According to an ML model of the study of adsorption in HSE06+D4 (starting from r²SCAN's structures), the TcGeO3(0001) surface (#148) has a ΔE_ads(OH) at the HSE06-D4 level of 0.91 eV.
At the ML-HSE06 level, Li2Se2O7 (#123) shows an optical permittivity ε_opt of 2.60.
At the ML-r²SCAN level, the (10-14) surface of YIn(BO3)2 (R-3) (from the bulk band edges) shows an E_vac − E_VBM of 7.20 eV.
According to ML-r²SCAN, NaCrSeS (R3m) has a hole mass of 2.23 m_0.